Machine-learning estimates, not calculations

YB<sub>2</sub>(11-20)/OsP<sub>2</sub>(101) was studied in surrogate r²SCAN+rVV10 (remark: this method failed a lab check: work of separation), where its W<sub>sep</sub> equals 3.21 J/m².